# Neural-network predictions for known or invented materials

ML-DFT (r2SCAN) predicts that a (011) slab of orthorhombic Sc2PtZn3 in Fmmm has a surface energy of 1.38 J/m2. ML-hybrid DFT (HSE06) gives amorphous Si83Ta17 oxide (remark: a learned potential made the glass) a predicted gap with tail states of 5.60 eV. ML-HSE06 on a learned potential's paths predicts that phosphorus hopping between interstitial positions in monoclinic KCrP2SeS6 in C2 (ion charge: 2, path: the easiest) has a migration barrier of 0.73 eV. ML-hybrid DFT (HSE06) gives the (001) surface of Zn2PbSe4 in I-42m (from the bulk band edges) an ionization potential of 5.67 eV. ML-DFT (r2SCAN) gives tetragonal PdAgAu in I4_1/amd a bulk modulus of 146 GPa. ML-HSE06 with spin–orbit coupling gives In0.75Al0.25As/Hg0.125Cd0.875S on ZnSe(001) (remark: this method failed a lab check) an electron barrier from the first layer into the second of -0.46 eV. ML-hybrid DFT (HSE06) gives Te vacancy in Ba2TeF2 in I4/mmm (remark: further charges may be stable) a transition level above valence band (+1/0) of 2.39 eV. ML-r²SCAN+rVV10 with HSE06 band edges predicts that Sn (100) deposited on Na2O (110) (antifluorite type) has an electron barrier of 0.52 eV. ML-DFT (r2SCAN) gives monoclinic La2Mg3Pd2 in C2/m a predicted band gap of 0.00 eV. ML-r²SCAN+rVV10 gives amorphous Se-Pb-Si (44 at.% Pb and 7 at.% Si, balance Se) (remark: a learned potential made the glass) a density of 6.76 g/cm³. ML-DFT (r2SCAN) predicts that tetragonal Ba2Sr2Al15Au9 in P4/mmm has a plasma frequency of 4.25 eV. ML-r²SCANh gives orthorhombic Mg2(OH)3Cl in Pnma a static dielectric constant of 5.78. ML-HSE06 with spin–orbit coupling gives In0.375Ga0.625As0.875Sb0.125/In0.6875Al0.125Ga0.1875As0.3125P0.6875 on InP(001) (remark: this method failed a lab check) an electron barrier from the first layer into the second of 0.33 eV. ML-hybrid DFT (HSE06) predicts that cubic SrLa2O4 in Fd-3m has an electronic permittivity of 3.44. an ML model of a learned potential predicts that amorphous As-S-Se (45 at.% S and 7 at.% Se, balance As) has a density of 3.33 g/cm³. ML-DFT (r2SCAN) gives amorphous SiTaAlON (30.7 at.% Si, 4 at.% Ta, 1.8 at.% Al, 41.9 at.% O and 21.6 at.% N) (remark: a learned potential made the glass) a formation energy of -2.17 eV/atom. ML-r²SCAN+rVV10 with HSE06 band edges predicts that the tetragonal CaHI (001)/chalcopyrite AgInTe2 (001) heterointerface has a valence offset (film less substrate) of -0.86 eV. ML-r²SCAN+U gives monoclinic Mg13Ni4VO18 in C2 (300 K) an isotopically pure lattice thermal conductivity of 23.5 W/(m K). ML-r²SCAN with HSE06 band edges predicts that a HfSi2/ZnO (000-1) Schottky junction (remark: this method failed a lab check) has an electron barrier of 0.19 eV. ML-DFT (r2SCAN) predicts that a neutral vacant americium site in trigonal Am3Al2RhO9 in P-3m1 (Am-rich conditions) has a formation energy of 6.59 eV. ML-DFT (r2SCAN) gives amorphous Se-As-Cr (25 at.% As and 10 at.% Cr, balance Se) (remark: a learned potential made the glass) a static dielectric constant of 11.2. ML-DFT (r2SCAN) predicts that tetragonal Ce16Zn2Zr3O40 in I4/m has a predicted band gap of 2.05 eV. an ML model of a dielectric-dependent hybrid with spin–orbit coupling predicts that the interface of SrHf0.75Sn0.25O3 with K0.5Ag0.5TaO3, strained to LaYO3 (001) (remark: this method failed a lab check) has an electron barrier from the first layer into the second of -2.32 eV. ML-HSE06 with spin–orbit coupling predicts that the interface of Si0.78125Ge0.125Sn0.09375 with In0.0625Al0.5Ga0.4375As, strained to GaAs (001) (remark: this method failed a lab check) has a hole barrier from the first layer into the second of 0.35 eV. ML-r²SCAN+U predicts that monoclinic La2MgMnO6 in C2/m has a mean linear thermal expansion at 300 K of 8.9 ppm/K. ML-r²SCAN with HSE06 band edges gives a silver antisite on the gold site in monoclinic Ag2AuGaS4 in P2_1 (remark: further charges may be stable) a transition level above valence band (0/-1) of 0.79 eV. ML-DFT (r2SCAN) predicts that K2Rb4B3H3O9 in P21 has a mean lattice thermal conductivity with one isotope of each element at 300 K by the Boltzmann equation in r2SCAN of 0.60 W/(m K). ML-r²SCAN with HSE06 band edges gives hydrogen at an interstitial site in orthorhombic B2O3 in Cmc2_1 (optimal growth conditions for forming the defect) (remark: further charges may be stable) a formation energy with Fermi level in mid gap of 2.67 eV. ML-DFT (r2SCAN) gives orthorhombic NaAg7Ga8O16 in Cmm2 (remark: without LO-TO splitting) a highest zone-center phonon of 770 cm-1. an ML model of the study of adsorption in HSE06 (starting from r²SCAN's structures) predicts that a (111) slab of Heusler Ru2NbSn has an adsorption energy of NH3 by HSE06 of -1.06 eV. ML-DFT (r2SCAN) gives rhombohedral Sc2Ti15MoS5O6 in R3 a formation energy of -1.82 eV/atom. ML-DFT (r2SCAN) predicts that orthorhombic Bi2Be3Cl12 in Amm2 has a predicted band gap of 3.90 eV.